These calculated values have been blurred a little, so none is exact.

Based on approximate hybrid DFT (HSE06), the metastable trap depth Ec − Et (−2/−3) for strontium at the hafnium position next to yttrium at the zirconium position (Sr_Hf–Y_Zr) in ordered Hf0.5Zr0.5O2 (Pc, an ordered alloy) is estimated at 4.2 eV.
Property: impurity energy difference (In0.5Ga0.5P bulk minus GaAs bulk); system: F as an interstitial at the interface of In0.5Ga0.5P on GaAs(001) (1.56×10¹⁴ per cm²); approximate DFT (r2SCAN) value: -0.07 eV.
For the VBO (first layer − the second layer) for In0.375Ga0.625As/Al0.125Ga0.875As0.3125Sb0.6875 on InP(001), the approximate HSE06 + spin-orbit coupling value is about -0.5 eV.
Approximate hybrid DFT (HSE06) predicts the binding energy of the complex (neutral defects, positive = bound) for boron at the magnesium position next to a missing oxygen atom (B_Mg–v_O) in rock-salt MgO (remark: B_Mg–v_O can rearrange into a lower defect) to be 0.6 eV.
According to approximate r2SCAN+rVV10 with HSE06 band edges, the VBO (film − the substrate) for R-3m Ca2PI(0001) on P63mc InN(0001)A equals about 1.06 eV.
This section concerns a missing oxygen atom next to a missing silicon atom (v_O–v_Si) in zircon-type HfSiO4 (remark: the host may rearrange around v_O–v_Si(-4); v_O–v_Si(-4) may not be converged; v_O–v_Si can rearrange into a lower defect), whose trap depth Ec − Et (−3/−4) in approximate hybrid DFT (HSE06) is 0.36 eV.
Approximate PBE0 predicts the binding energy of the complex (F_O^{•} + Sr_La^{×} → (F_O–Sr_La)^{•}, positive = bound) for fluorine at the oxygen position next to strontium at the lanthanum position (F_O–Sr_La) in hexagonal La2O3 (P-3m1) to be about -0.28 eV.
With the approximate DFT (r2SCAN) functional, the 3D migration barrier for La migration by the interstitial mechanism in GaP (F-43m, zinc-blende, charge +3) works out to 0.68 eV.
For Sc replacing Al, Ga or In at the interface of In0.5Al0.5As grown on (001) In0.5Ga0.5As (1.44×10¹⁴ per cm²), approximate hybrid DFT (HSE06) gives the shift in band alignment of In0.5Al0.5As with respect to In0.5Ga0.5As as 0.02 eV.
[approximate hybrid DFT (HSE06)] The trap level Et − Ev (+2/0) for As on N's site next to F on N's site in wurtzite GaN (P63mc) is 2.2 eV.
Our approximate DFT (r2SCAN) estimate of the E_seg (from bulk Si) for Si0.75Ge0.25 on (001) Si with Bi substitution for either Ge or Si at the interface (0.84×10¹⁴ per cm²) (remark: the alloy is an ordered stand-in) is -0.02 eV.
Applied to gallium interstitial migration in fluorite-type CaF2 (Fm-3m, +1 charge state), approximate hybrid DFT (HSE06) gives the 3D migration barrier as 1.55 eV.
The approximate r2SCAN+rVV10 with HSE06 band edges functional places the p-type barrier height for R-3m PtCoO2(0001) on Pca21 HfO2(210) (remark: this method failed a lab check: a barrier's change between two metals on one substrate) at 3.6 eV.
Note on boron at the carbon position next to a carbon interstitial (B_C–C_i) in 4H-SiC (P6_3mc) (remark: B_C–C_i(+1) has rearranged away from the named sites): trap level Et − Ev (+1/−1) with approximate hybrid DFT (HSE06) is about 3.0 eV.
Note on Al0.5Ga0.5As on (001) GaAs with S substitution for As at the interface (1.56×10¹⁴ per cm²): E(As site, 2nd Al0.5Ga0.5As atomic layer) − E(main interface site) with approximate DFT (r2SCAN) is 0.03 eV.
For zirconium at the yttrium position next to a missing yttrium atom (Zr_Y–v_Y) in cubic Y2O3 (Ia-3), we find the approximate hybrid DFT (HSE06) metastable trap depth Ec − Et (0/−1) to be about 3.85 eV.
Question: For sample 4 of the B-doped amorphous Ti0.50(Si,Ge)0.50 contact on Si0.5Ge0.5 (dopant replacing Si at film site 1, next to 4 Ti and 3 Si), what is the energy of segregation from the bulk in approximate HSE06 + spin-orbit coupling? Answer: -0.60 eV.
As for aluminum at the zirconium position next to nitrogen at the oxygen position (Al_Zr–N_O) in ordered Hf0.5Zr0.5O2 (Pc, an ordered alloy) (remark: the host may rearrange around Al_Zr–N_O(+4)), the trap level Et − Ev (+4/+3) with approximate DFT (r2SCAN) comes out at 0.5 eV.
